# Output of a DFT surrogate (not simulated directly)

With ML-r²SCAN+rVV10 with HSE06 band edges, we obtain for the fcc Pt(100)/cubic NaBr(100) interface, lattice match 2 (remark: this method failed a lab check) a Schottky barrier to the conduction band of 2.18 eV. Calculations on the tetragonal TiAl3(001)/rhombohedral RbLuS2(10-14) interface with ML-r²SCAN+rVV10 with HSE06 band edges (remark: this method failed a lab check) yield a Schottky barrier to the conduction band of 0.65 eV. Calculations on the tetragonal Sn(100)/rhombohedral RbIO3(11-20) interface with ML-r²SCAN+rVV10 with HSE06 band edges (remark: this method failed a lab check) yield a Schottky barrier to the conduction band of 0.68 eV. Calculations on the orthorhombic Mo2C(101)/sillenite Bi12GeO20(110) interface with ML-r²SCAN+rVV10 with HSE06 band edges (remark: this method failed a lab check) yield a Schottky barrier to the conduction band of 1.12 eV. With ML-r²SCAN+rVV10 with HSE06 band edges, we obtain for the orthorhombic AuSn4(001)/cubic GaAs(110) interface (remark: this method failed a lab check) a Schottky barrier to the conduction band of 0.89 eV. Calculations on the L10 MnPt(101)/tetragonal BaO2(001) interface with ML-r²SCAN+rVV10 with HSE06 band edges (remark: this method failed a lab check) yield a Schottky barrier to the conduction band of 2.74 eV. With ML-r²SCAN+rVV10 with HSE06 band edges, we obtain for the hexagonal Mg(0001)/cubic GaN(110) interface (remark: this method failed a lab check) a Schottky barrier to the conduction band of 0.94 eV. With ML-r²SCAN+rVV10 with HSE06 band edges, we obtain for the cubic ScPt3(100)/GaSe(0001) [P6_3/mmc] interface (remark: this method failed a lab check) a Schottky barrier to the conduction band of 0.66 eV. Calculations on the bcc Nb(110)/monoclinic HfZrO4(001) [ferroelectric hafnia (100)] interface with ML-r²SCAN+rVV10 with HSE06 band edges (remark: this method failed a lab check) yield a Schottky barrier to the conduction band of 1.31 eV. With ML-r²SCAN+rVV10 with HSE06 band edges, we obtain for the D88 Ti5Si3(10-10)/Sc2O2Se(0001) [P6_3/mmc] interface (remark: this method failed a lab check) a Schottky barrier to the conduction band of 0.37 eV. With ML-r²SCAN+rVV10 with HSE06 band edges, we obtain for the tetragonal Ti5Te4(100)/cubic AlAs(110) interface (remark: this method failed a lab check) a Schottky barrier to the conduction band of 0.69 eV. With ML-r²SCAN+rVV10 with HSE06 band edges, we obtain for the hexagonal Ru(0001)/trigonal SrZn2As2(10-11) interface (remark: this method failed a lab check) a Schottky barrier to the conduction band of 0.31 eV.